Estimates for ideal, clean interfaces

[ML-estimated r²SCAN+rVV10] La(111)/orthorhombic perovskite-structured LaGaO3(100) interface (remark: this method failed a lab check: a work of adhesion's change between two substrates): ideal work of separation (W_sep) = 2.45 J/m^2
[ML-estimated r²SCAN+rVV10] tetragonal FePt(001) covered by cubic LaCd(110): separation work = 3.21 J/m^2
[ML-estimated r²SCAN+rVV10] γ-Sr2GeSe4(010) covered by cubic ZrMo2(110) (remark: this method failed a lab check: work of separation): separation work = 1.99 J/m^2
[ML-estimated r²SCAN+rVV10] cubic ScAs(100) covered by tetragonal MoSi2(110): separation work = 2.08 J/m^2
[ML-estimated r²SCAN+rVV10] L12 ScRh3(110) covered by orthorhombic Ru5Si3(110): separation work = 4.95 J/m^2
[ML-estimated r²SCAN+rVV10] cubic ZnS(110) covered by tetragonal WSi2(001) (remark: this method failed a lab check: work of separation): separation work = 1.26 J/m^2
[ML-estimated r²SCAN+rVV10] tetragonal SrTiN2(001) covered by tetragonal BaWO4(112): separation work = 0.76 J/m^2
[ML-estimated r²SCAN+rVV10] cubic Ar(110) covered by SiO2(001) (P4_12_12): separation work = 0.11 J/m^2
[ML-estimated r²SCAN+rVV10] F-43m ZnS(110) on P-3m1 CaI2(0001): separation work = 0.2 J/m^2
[ML-estimated r²SCAN+rVV10] Co(0001) on B-ended ScB2(11−21) (aluminium diboride structure) (remark: this method has passed no lab check, and failed one on pairs that react): ideal work of separation (W_sep) = 4.62 J/m^2
[ML-estimated r²SCAN+rVV10] rhombohedral AgScO2(01-12) covered by cubic CdTe(100): separation work = 0.62 J/m^2
[ML-estimated r²SCAN+rVV10] monoclinic Cu2GeSe3(010) covered by orthorhombic HfGeTe4(010): separation work = 0.33 J/m^2